Machine-learning estimates, not calculations

{"formula": "wurtzite AlN", "case": "C_Al-P_Al pair", "xc": "surrogate HSE06", "remark": "shallow levels aren't counted", "+3/+1 level relative to the VBM [eV]": 2.81}
{"formula": "orthorhombic Si2N2O", "case": "nearest-neighbour pair of F at a site normally held by N and In on the Si sublattice", "xc": "ML-predicted HSE06", "remark": "shallow levels aren't counted", "location of ε(+1/-1) above the valence band edge [eV]": 3.64}
{"formula": "molybdenite (MoS2)", "sg": "P63/mmc", "case": "Al at a site normally held by Mo immediately neighbouring O occupying one S site", "xc": "ML-HSE06", "binding energy evaluated at the conduction band's bottom [eV]": 0.26}
{"formula": "3C-SiC", "case": "0 state of Si-site N with an adjacent Si vacancy", "xc": "surrogate r2SCAN", "diffusion barrier [eV]": 6.18}